{"compound": "Ca2ZrO4(111) slab", "space_group": "P42/ncm", "method": "ML-DFT-r2SCAN", "surface energy [J/m2]": 1.1}
{"compound": "Y3AgN(112) slab", "space_group": "Imma", "method": "ML-DFT-r2SCAN", "surface energy [J/m2]": 1.3}
{"compound": "Li5Fe7O12(20-1) slab", "space_group": "P2/m", "method": "ML-DFT-r2SCAN", "surface energy [J/m2]": 0.9}
{"compound": "SrZn4Se5(221) slab", "space_group": "P213", "method": "ML-r2SCAN+rVV10", "surface energy [J/m2]": 0.6}
{"compound": "Na2SeS(100) slab", "space_group": "P4/mbm", "method": "ML-r2SCAN+rVV10", "surface energy [J/m2]": 0.4}
{"compound": "PtSc7W12O48(1-20) slab", "space_group": "P1", "method": "ML-DFT-r2SCAN", "surface energy [J/m2]": 0.6}
{"compound": "V3LaHfP3O12(02-21) slab", "space_group": "R-3m", "method": "ML-DFT-r2SCAN", "surface energy [J/m2]": 1.1}
{"compound": "U2Sc2Te3Se2S2(011) slab", "space_group": "P-1", "method": "ML-DFT-r2SCAN", "surface energy [J/m2]": 0.4}
{"compound": "Mg4IrGa", "space_group": "I4/mcm", "system": "(001) surface", "method": "ML-DFT-r2SCAN", "surface energy [J/m2]": 0.9}
{"compound": "Cu2Al(210) slab", "space_group": "Pnma", "method": "ML-DFT-PBEsol", "surface energy [J/m2]": 1.5}
{"compound": "NbPd3(001) slab", "space_group": "Cm", "method": "ML-DFT-r2SCAN", "surface energy [J/m2]": 1.9}
{"compound": "ScNd5N4(011) slab", "space_group": "Fddd", "method": "ML-DFT-PBEsol", "surface energy [J/m2]": 1.1}